Machine-learning estimates, not calculations

We ran surrogate r²SCAN+rVV10 on V(100) on a tetragonal PbTiO$_{3}$(100) substrate (remark: this method failed a lab check: work of separation) and found that its work of separation is 3.1 J/m².
When Fm-3m ZrB12(100) on Pnma Nb2C(100) is calculated with surrogate r²SCAN+rVV10, the work of separation is 4.5 J/m².
We ran surrogate r²SCAN+rVV10 on AgLaOS(102) on a RuAl$_{2}$(001) substrate and found that its work of separation is 1.5 J/m².
When P6/mmm TaB2(0001) on P-3c1 Mg4Nb2O9(0001) is calculated with surrogate r²SCAN+rVV10 (remark: this method failed a lab check: work of separation), the work of separation is 2.9 J/m².
When Pnma SrIn2O4(001) on P4/mmm K2PtCl4(001) is calculated with surrogate r²SCAN+rVV10, the work of separation is 0.6 J/m².
We ran surrogate r²SCAN+rVV10 on TiSi$_{2}$(111) (Fddd) on a LuPd(100) substrate and found that its work of separation is 3 J/m².
When ScB$_{2}$(11$\bar{2}$0) on a Co$_{2}$Si(101) substrate is calculated with surrogate r²SCAN+rVV10, the work of separation is 4.4 J/m².
We ran surrogate r²SCAN+rVV10 on NbPd$_{3}$(112) on a PtSi(011) substrate and found that its work of separation is 3.2 J/m².
When Nb$_{3}$B$_{2}$(111) on an YRh$_{2}$(111) substrate is calculated with surrogate r²SCAN+rVV10, the work of separation is 3.9 J/m².
When tetragonal YSi$_{2}$(001) on a NdGa$_{2}$(10$\bar{1}$1) substrate is calculated with surrogate r²SCAN+rVV10, the work of separation is 2 J/m².
When Zn(0001) on a Mo$_{2}$N(001) (anti-anatase type) substrate is calculated with surrogate r²SCAN+rVV10 (remark: this method has passed no lab check, and failed one on pairs that react), the work of separation is 2.3 J/m².
We ran surrogate r²SCAN+rVV10 on LaS(100) on a KCuO$_{2}$(010) substrate (remark: this method failed a lab check: work of separation) and found that its work of separation is 2.7 J/m².
When Ta$_{3}$Al$_{2}$C(100) on an Y$_{2}$C(10$\bar{1}$4) substrate is calculated with surrogate r²SCAN+rVV10, the work of separation is 3 J/m².
We ran surrogate r²SCAN+rVV10 on PrHg(110) on a CaMg$_{2}$Bi$_{2}$(10$\bar{1}$1) substrate (remark: this method failed a lab check: work of separation) and found that its work of separation is 1.1 J/m².
When I4/m Nb5Te4(110) on Ia-3 Dy2O3(110) is calculated with surrogate r²SCAN+rVV10 (remark: this method failed a lab check: work of separation), the work of separation is 0.8 J/m².
When Zn(0001) on a SrTe(100) substrate is calculated with surrogate r²SCAN+rVV10 (remark: this method failed a lab check: work of separation), the work of separation is 0.6 J/m².